Rough figures, taken from calculations and perturbed at random.

With approximate HSE06, the metastable transition level below conduction band (+4/+3) for C on O's site next to interstitial H in bixbyite In2O3 (Ia-3) (remark: the host may rearrange around C_O–H_i(+3)) is about 0.6 eV.
Within the approximate HSE06 approximation, the metastable transition level below conduction band (-1/-2) for the P_Si-Hf_Si complex in beta-silicon nitride takes the value about 0.72 eV.
The metastable transition level below conduction band (+1/0) for Mg on Ti's site next to a vacancy of O in rutile TiO2 (P42/mnm) (remark: sensitive to the host's soft mode), according to approximate HSE06, is 3.3 eV.
Note on F on O's site next to N on O's site in anatase TiO2 (I41/amd): metastable transition level below conduction band (+4/+3) with approximate HSE06 is about 1.89 eV.
[approximate HSE06] The metastable transition level below conduction band (+3/+2) for the S_O-Hf_Ga complex in β-gallium oxide (C2/m) is 1.96 eV.
With exchange and correlation described by approximate HSE06, the metastable transition level below conduction band (-1/-2) for the V_Al-La_Al complex in alpha-alumina (R-3c) (remark: La_Al–v_Al can rearrange into a lower defect) is about 5.92 eV.
In approximate HSE06, the metastable transition level below conduction band (-2/-3) associated with the V_Hf-F_O complex in monoclinic hafnium oxide (P2_1/c) is about 4.05 eV.
